Estimates for ideal, clean interfaces

We ran ML-predicted r2SCAN+rVV10 on the SnO(001) (litharge type)–Co(0001) interface (remark: this method failed a lab check: a work of adhesion's change between two substrates) and found that its work of separation is 1.81 J/m².
When Pnnm Pd2B(110) on P4/mcc TaTe4(100) is calculated with ML-predicted r2SCAN+rVV10, the work of separation is 1.15 J/m².
We ran ML-predicted r2SCAN+rVV10 on tetragonal Mo5Si3(100) grown on trigonal HfTe2(0001) and found that its work of separation is 1.06 J/m².
When rhombohedral Ba2BiSbO6(0001) grown on 4H SiC(0001)A is calculated with ML-predicted r2SCAN+rVV10, the work of separation is 2.41 J/m².
When pyrite CoS2(100) grown on cubic Mo3Ge(100) is calculated with ML-predicted r2SCAN+rVV10, the work of separation is 3.34 J/m².
We ran ML-predicted r2SCAN+rVV10 on orthorhombic ThS2(100) grown on cubic ZnSe2(100) and found that its work of separation is 0.53 J/m².
When P212121 ZnO2H2(001) on P-31m CaSb2O6(11-20) is calculated with ML-predicted r2SCAN+rVV10, the work of separation is 1.95 J/m².
We ran ML-predicted r2SCAN+rVV10 on tetragonal Ba3SiO5(112) grown on hexagonal NaO(10-10) and found that its work of separation is 0.95 J/m².
We ran ML-predicted r2SCAN+rVV10 on trigonal CaZn2As2(10-11) grown on M'-GdTaO4(010) and found that its work of separation is 0.63 J/m².
When orthorhombic NbB(010) grown on tetragonal Nb3Si(100) is calculated with ML-predicted r2SCAN+rVV10, the work of separation is 4.15 J/m².
When the WO3(010) (monoclinic tungsten trioxide type)–Au(111) interface is calculated with ML-predicted r2SCAN+rVV10 (remark: this method failed a lab check: a work of adhesion's change between two substrates), the work of separation is 0.38 J/m².
We ran ML-predicted r2SCAN+rVV10 on monoclinic As2Te3(001) grown on columbite CaNb2O6(100) and found that its work of separation is 0.35 J/m².
When tetragonal ZrAl3(001) grown on cubic ScPd3(111) is calculated with ML-predicted r2SCAN+rVV10, the work of separation is 3.64 J/m².
When FeB-type ZrGe(110) grown on B2 HoRh(110) is calculated with ML-predicted r2SCAN+rVV10, the work of separation is 2.54 J/m².
When hexagonal CuS(0001) grown on cubic CoSi2(111) is calculated with ML-predicted r2SCAN+rVV10, the work of separation is 2 J/m².
We ran ML-predicted r2SCAN+rVV10 on Cu(001) on LiGaO2(010) (β-NaFeO2 structure) (remark: this method failed a lab check: a work of adhesion's change between two substrates) and found that its work of separation is 1.34 J/m².
We ran ML-predicted r2SCAN+rVV10 on Pm-3m TiRe(100) on Pm-3m Ni3Ge(100) and found that its work of separation is 5.43 J/m².
When P4/mmm MnPt(001) on Pa-3 CuS2(100) is calculated with ML-predicted r2SCAN+rVV10, the work of separation is 3.28 J/m².
When Zr(0001) on ZnWO4(010) (wolframite structure) is calculated with ML-predicted r2SCAN+rVV10 (remark: this method failed a lab check: a work of adhesion's change between two substrates), the work of separation is 2.98 J/m².
We ran ML-predicted r2SCAN+rVV10 on the InTaO4(−111) (wolframite type)–TiN(001) interface (remark: this method failed a lab check: a work of adhesion's change between two substrates) and found that its work of separation is 1.51 J/m².
When hexagonal PtSb(10-10) grown on anti-PbCl2-type Cs2S(100) is calculated with ML-predicted r2SCAN+rVV10 (remark: this method failed a lab check: work of separation), the work of separation is 0.52 J/m².
When orthorhombic RuB2(001) grown on hexagonal Re(10-11) is calculated with ML-predicted r2SCAN+rVV10, the work of separation is 4.67 J/m².
We ran ML-predicted r2SCAN+rVV10 on hexagonal MoC(10-10) grown on cubic YPt3(111) and found that its work of separation is 3.84 J/m².
When Pnma Cr3C2(100) on I4/mmm Y2BiO2(001) is calculated with ML-predicted r2SCAN+rVV10, the work of separation is 2.74 J/m².